Predictions of a model fitted to DFT

crystal & symmetry & method & elastic constant (C12) [GPa] \\
\hline
orthorhombic Pd2Pt3Al2 & Ibam, orthorhombic & ML-DFT (r2SCAN) & 172 \\
orthorhombic Sr2Co3CuBi2PdO18 & I222, orthorhombic & ML-r²SCAN+U & 72 \\
TiZnSn & P63/mmc & ML-DFT (r2SCAN) & 82 \\
tetragonal ZrNiSi2 & I4mm, tetragonal & ML-DFT (r2SCAN) & 97 \\
Gd3Al2Ga3O12 & C2/m & ML-DFT (r2SCAN) & 127 \\
tetragonal Zr5AlB4H2Pt2 & P4mm, tetragonal & ML-DFT (r2SCAN) & 126 \\
triclinic LiBMo2O8 & P-1, triclinic & ML-DFT (r2SCAN) & 31 \\
LiBa2UTe5 & Pbcm & ML-r²SCAN+rVV10 and r²SCAN & 22 \\
tetragonal CuAg2Au5 & I4/mmm, tetragonal & ML-DFT (r2SCAN) & 121 \\
orthorhombic CsCe2Br7 & Pnma, orthorhombic & ML-r²SCAN+U & 11 \\
trigonal Ba9La2Ti12O36 & P3m1, trigonal & ML-DFT (r2SCAN) & 98 \\
monoclinic RuGe & C2/m, monoclinic & ML-DFT (r2SCAN) & 140 \\